Surrogate-model predictions

Q: What does ML-estimated r2SCAN+rVV10 give for Ni3Se2 (10-11) on a PdSi (101) substrate?
A: The ideal work of separation (W_sep) is 1.55 J/m².

Q: What does ML-estimated r2SCAN+rVV10 give for Ce (001) in contact with HfO2 (100) (polar orthorhombic hafnia type) (remark: this method failed a lab check: a work of adhesion's change between two substrates)?
A: The separation work is 1.92 J/m².

Q: What does ML-estimated r2SCAN+rVV10 give for Au (110) on a Zr (10-10) substrate?
A: The ideal work of separation (W_sep) is 3.84 J/m².

Task: estimate the ML-estimated r2SCAN+rVV10 result for Ce (001) in contact with rock salt-type NbN (001) (remark: this method has passed no lab check, and failed one on pairs that react).
Answer: separation work 2.35 J/m²

Task: estimate the ML-estimated r2SCAN+rVV10 result for TaMoN (001) on a Hf (10-11) substrate.
Answer: ideal work of separation (W_sep) 3.28 J/m²

Q: What does ML-estimated r2SCAN+rVV10 give for IrO2 (100) on a NbAu2 (11-20) substrate?
A: The ideal work of separation (W_sep) is 3.71 J/m².

Task: estimate the ML-estimated r2SCAN+rVV10 result for RuO2 (100) on a perovskite CaSnO3 (100) substrate (remark: this method failed a lab check: work of separation).
Answer: ideal work of separation (W_sep) 2.15 J/m²

Q: What does ML-estimated r2SCAN+rVV10 give for AuSn (0001) on a rhombohedral MoS2 (0001) substrate (remark: this method failed a lab check: work of separation)?
A: The ideal work of separation (W_sep) is 0.59 J/m².